Estimated by a model fitted to DFT

film of tetragonal IrO2(110) on cubic ZnAl2S4(100)
functional: ML-predicted r2SCAN+rVV10
remark: this method failed a lab check: work of separation
work of separation: 1.8 J/m²

film of W(111) (Im-3m) on cubic AlP(100)
functional: ML-predicted r2SCAN+rVV10
remark: this method failed a lab check: work of separation
work of separation: 3.6 J/m²

film of monoclinic HfSe3(10-1) on rhombohedral SrUO4(01-12)
functional: ML-predicted r2SCAN+rVV10
work of separation: 0.6 J/m²

film of cubic LaSn3(111) on rhombohedral B6P(01-12)
functional: ML-predicted r2SCAN+rVV10
remark: this method failed a lab check: work of separation
work of separation: 2 J/m²

film of monoclinic TaSb2(10-1) on orthorhombic AlTaO4(010)
functional: ML-predicted r2SCAN+rVV10
remark: this method failed a lab check: work of separation
work of separation: 0.4 J/m²

film of tetragonal In(001) on cubic LaMg3(100)
functional: ML-predicted r2SCAN+rVV10
work of separation: 1.9 J/m²

Fm-3m GeTe(111) on Pmn21 Ag3PS4(010)
functional: ML-predicted r2SCAN+rVV10
work of separation: 0.4 J/m²

film of cubic ScSe(100) on tetragonal ZnCN2(110)
functional: ML-predicted r2SCAN+rVV10
remark: this method failed a lab check: work of separation
work of separation: 0.8 J/m²

film of tetragonal In(110) on cubic LaCd(110)
functional: ML-predicted r2SCAN+rVV10
work of separation: 1.7 J/m²

film of cubic AlP(110) on cubic BaO(100)
functional: ML-predicted r2SCAN+rVV10
work of separation: 0.6 J/m²

R-3m SrCN2(01-12) on Pnma GdScO3(001)
functional: ML-predicted r2SCAN+rVV10
work of separation: 1.4 J/m²

film of hexagonal YSi2(10-11) on orthorhombic RbO(011)
functional: ML-predicted r2SCAN+rVV10
remark: this method failed a lab check: work of separation
work of separation: 0.4 J/m²

film of cubic Li3Sb(100) on cubic RbCaF3(100)
functional: ML-predicted r2SCAN+rVV10
work of separation: 1.1 J/m²

film of cubic TiN(100) on cubic CrN(100)
functional: ML-predicted r2SCAN+rVV10
remark: this method failed a lab check: work of separation
work of separation: 4 J/m²

film of cubic HoRh(100) on tetragonal CoPt(101)
functional: ML-predicted r2SCAN+rVV10
work of separation: 3.9 J/m²

film of orthorhombic AuSn4(010) on cubic YP(100)
functional: ML-predicted r2SCAN+rVV10
work of separation: 1 J/m²

film of tetragonal AlInP2(100) [zincblende (110)] on cubic CoAl2O4(110)
functional: ML-predicted r2SCAN+rVV10
work of separation: 1.8 J/m²

film of tetragonal AlInP2(112) [zincblende (110)] on cubic HgF2(110)
functional: ML-predicted r2SCAN+rVV10
work of separation: 2.7 J/m²

film of rhombohedral Sb(0001) on cubic ZrIr3(111)
functional: ML-predicted r2SCAN+rVV10
work of separation: 2.1 J/m²

film of orthorhombic Hf3AlN(001) on orthorhombic PbCl2(100)
functional: ML-predicted r2SCAN+rVV10
remark: this method failed a lab check: work of separation
work of separation: 1.6 J/m²

I4/mcm CuAl2(101) on Cmcm SrSn(001)
functional: ML-predicted r2SCAN+rVV10
work of separation: 1.4 J/m²

film of monoclinic Ir4Si5(001) on tetragonal K2PtCl4(201)
functional: ML-predicted r2SCAN+rVV10
remark: this method failed a lab check: work of separation
work of separation: 0.7 J/m²

Ir(001)/TiSi-terminated Ti5Si3(0001) (Mn5Si3 type) stack
functional: ML-predicted r2SCAN+rVV10
remark: this method has passed no lab check, and failed one on pairs that react
work of separation: 5.4 J/m²

film of TaN(11-20) (P-6m2) on orthorhombic CsS(010)
functional: ML-predicted r2SCAN+rVV10
remark: this method failed a lab check: work of separation
work of separation: 1.3 J/m²

film of cubic K2O(111) on orthorhombic MoO3(100)
functional: ML-predicted r2SCAN+rVV10
work of separation: 0.8 J/m²

P4/mmm CuAu(101) on I-4 Ti3Ge(110)
functional: ML-predicted r2SCAN+rVV10
work of separation: 2.9 J/m²

Pnma Cr3C(011) on Pna21 ZnGeN2(010)
functional: ML-predicted r2SCAN+rVV10
remark: this method failed a lab check: work of separation
work of separation: 3.6 J/m²

film of cubic YPt3(100) on cubic CdTe(100)
functional: ML-predicted r2SCAN+rVV10
remark: this method failed a lab check: work of separation
work of separation: 2.1 J/m²

Na(110)/InTaO4(010) (wolframite type) stack
functional: ML-predicted r2SCAN+rVV10
remark: this method failed a lab check: a work of adhesion's change between two substrates
work of separation: 1.6 J/m²

I4/mcm TiSb2(110) on P-3m1 TiSe2(0001)
functional: ML-predicted r2SCAN+rVV10
work of separation: 0.6 J/m²

film of orthorhombic LaAsTe(001) on tetragonal PrOI(001)
functional: ML-predicted r2SCAN+rVV10
work of separation: 0.4 J/m²

film of cubic VN(100) on cubic Rh(100)
functional: ML-predicted r2SCAN+rVV10
work of separation: 3.2 J/m²